These calculated values have been blurred a little, so none is exact

1. wurtzite GaN (space group P63mc), vacancy left by a missing Ga atom paired with Si on the Ga sublattice at nearest-neighbour distance: approximate HSE06 binding energy (positive if they attract) (Si_Ga(+1) + v_Ga(-1) → Si_Ga–v_Ga(0)) 0.85 eV
2. 3C-SiC, B on Si's site next to a vacancy of C: approximate HSE06 charge-conserving binding energy for B_Si(-1) + v_C(+2) → B_Si–v_C(+1) 2.45 eV